Rough figures, taken from calculations and perturbed at random.

Here the binding energy (positive means attraction) for (Na_Ca-V_F)^× from Na_Ca′ + V_F^• for Na on Ca's site next to a vacancy of F in CaF2 (Fm-3m) is given by approximate r²SCAN as 0.5 eV.
Result for an Al atom occupying a Ge lattice site adjacent to a N atom occupying an O lattice site (AlGe–NO) in α-quartz GeO2, approximate r²SCAN level, binding energy (positive means attraction) for (Al_Ge-N_O)^× from Al_Ge^× + N_O^×: about 0.81 eV.
Within the approximate HSE approximation, the binding energy (positive means attraction) for p-type limit, E_F = E_v for a substitutional Al atom adjacent to a substitutional Bi atom (AlSi–BiSi) in diamond cubic Si takes the value about 1.07 eV.
The binding energy (positive means attraction) for E_F = E_v + E_g/2 that approximate HSE assigns to a F atom occupying an O lattice site adjacent to a N atom occupying an O lattice site (FO–NO) in o-HfO2 (Pca21) is about 0.4 eV.
Based on approximate HSE, the binding energy (positive means attraction) for (Sn_Si-Zr_Si)^× from Sn_Si^× + Zr_Si^× for a Sn atom occupying a Si lattice site adjacent to a Zr atom occupying a Si lattice site (SnSi–ZrSi) in low quartz (SiO2) is estimated at -0.1 eV.
